Surrogate-model predictions

surrogate r²SCAN+rVV10 run on HfGe2(010) on a Bi2In4S9(001) substrate (remark: this method failed a lab check: work of separation) finished: ideal work of separation (W_sep) = 1.8 J/m2
surrogate r²SCAN+rVV10 run on monoclinic Ga2O3(100) on a CuCrO2(1-102) substrate finished: ideal work of separation (W_sep) = 1.9 J/m2
surrogate r²SCAN+rVV10 run on VH2(111) on a GaGeTe(0001) substrate (remark: this method failed a lab check: work of separation) finished: ideal work of separation (W_sep) = 0.4 J/m2
surrogate r²SCAN+rVV10 run on Li2S(111) on an AgAlSe2(110) substrate finished: ideal work of separation (W_sep) = 0.3 J/m2
surrogate r²SCAN+rVV10 run on P-62m Pd2Si(10-10) on P2/c ScNbO4(11-1) (remark: this method failed a lab check: work of separation) finished: ideal work of separation (W_sep) = 1.4 J/m2
surrogate r²SCAN+rVV10 run on ErMg(100) on an YSe(100) substrate finished: ideal work of separation (W_sep) = 1.5 J/m2
surrogate r²SCAN+rVV10 run on Si3N4(10−10) (α-silicon nitride structure)–Ti(0001) interface (remark: this method failed its lab check) finished: separation work = 3.9 J/m2
surrogate r²SCAN+rVV10 run on TiGa3(101) on a TiAl3(101) substrate finished: ideal work of separation (W_sep) = 4 J/m2
surrogate r²SCAN+rVV10 run on Cu3Sn(001) on a BaZrO3(100) substrate (remark: this method failed a lab check: work of separation) finished: ideal work of separation (W_sep) = 0.9 J/m2
surrogate r²SCAN+rVV10 run on Ru5Si3(110) on an Ag2O(110) substrate (remark: this method failed a lab check: work of separation) finished: ideal work of separation (W_sep) = 2.8 J/m2
surrogate r²SCAN+rVV10 run on Cu3Au(100) on a HfO2(010) (Pbca) substrate (remark: this method failed a lab check: work of separation) finished: ideal work of separation (W_sep) = 1.6 J/m2
surrogate r²SCAN+rVV10 run on ZrSiS(001) on a LaRu2(110) substrate finished: ideal work of separation (W_sep) = 2 J/m2